All values below are estimates from a machine-learned model of what the named method would give, not calculations or measurements. Some random noise has been added.

When the nearest-neighbour pair of one P atom in place of a host O atom and the Ag-on-Be substitution in wurtzite BeO is treated with estimated HSE06, the neutral-pair binding energy (positive when the pair is more stable than its separate neutral parts) is 2.3 eV.
[estimated HSE06] The pair binding energy (neutral charge states, negative if unbound) for an interstitial Na atom as a nearest neighbour of Re on the In sublattice in bixbyite In2O3 is about -0.6 eV.
Estimated HSE06 puts the complex binding energy (sum of the two neutral formation energies minus that of the neutral pair) for the La_Ga substitutional defect and an interstitial Cl atom on neighbouring sites in zinc-blende GaSb at about 1.6 eV.
With the estimated HSE06 functional, the defect binding energy (pair and separate parts all uncharged, positive means bound) for an extra W atom on the monolayer in the first coordination shell of an adsorbed Pt atom in monolayer MoS2 works out to about 1.49 eV.
With the estimated HSE06 functional, the binding energy (drop in energy from two distant neutral defects to one neutral pair) for substitutional Br on the As site as a nearest neighbour of an interstitial Ti atom in zinc-blende BAs works out to 1.6 eV.
The estimated HSE06 functional places the pair binding energy for the nearest-neighbour configuration of an interstitial Pt atom and the Ca_Zn substitutional defect in zinc-blende ZnTe (remark: all defects neutral) at 0.6 eV.
With exchange and correlation described by estimated HSE06, the defect-pair binding energy for the 1NN complex of Bi on the O sublattice with the S_O substitutional defect in crystalline InGaZnO4, with Ga and Zn ordered in rows (remark: all defects neutral) is 0.1 eV.
For the nearest-neighbour pair of the Pd_La substitutional defect and the Bi_O substitutional defect in La2O3 (P-3m1) (remark: all defects neutral), the pairwise binding energy expected from estimated HSE06 is about 2.97 eV.
The short answer is that the estimated HSE06 pair stabilization energy (energy saved by combining two neutral defects into a neutral complex) for a pair of adjacent defects in SnO2 comprising an extra Pd atom between lattice sites and an extra B atom between lattice sites is about 0.7 eV.
The estimated HSE06 defect binding energy (pair and separate parts all uncharged, positive means bound) for vanadium on the Ge sublattice adjacent to Se on the O sublattice in rutile GeO2 is about 0.05 eV.
For the 1NN complex of Sn substituting for B with the Al_i defect in BN (F-43m), the pair binding energy (neutral charge states, negative if unbound) expected from estimated HSE06 is about -0.2 eV.
Estimated HSE06 predicts the binding energy (cost of moving the two defects far apart, all species neutral) for a defect pair in anatase TiO2 with the In-on-Ti substitution next to a single Ti interstitial to be about 3.9 eV.
Evaluating the pair dissociation energy (energy needed to split the neutral pair into isolated neutral defects) for a complex of the Cl-on-S substitution and Na occupying one Mo site at nearest-neighbour separation in MoS2 (P63/mmc) with estimated HSE06 gives 2.3 eV.
The estimated HSE06 result for the neutral complex binding energy of an interstitial Zr atom immediately neighbouring one Sb atom in place of a host Te atom in CdTe is 2.4 eV.
The predicted complex binding energy (sum of the two neutral formation energies minus that of the neutral pair) for HfSiO4 with the Se_O substitutional defect sitting right next to Pt at a site normally held by Si, using estimated HSE06, is 2.7 eV.
Within estimated HSE06, the association energy (energy released on pairing, with all species neutral) for a complex of an added F atom on top of the layer and one Y atom in place of a host Mo atom at nearest-neighbour separation in monolayer MoSe2 comes to 1.55 eV.
Result for Mg substituting for Zr as a nearest neighbour of the O interstitial in ZrO2 (P21/c), estimated HSE06 level, defect binding energy (pair and separate parts all uncharged, positive means bound): 0.5 eV.
